Estimates for ideal, clean interfaces

When hexagonal V$_2$GaC(10$\bar{1}$0) on top of cubic Th$_3$P$_4$(110) is calculated with ML-r2SCAN+rVV10 (remark: this method failed a lab check: work of separation), the work of separation is 1.49 J/m². When Fm-3m Cu(111) on Fm-3m YPo(100) is calculated with ML-r2SCAN+rVV10, the work of separation is 1.6 J/m².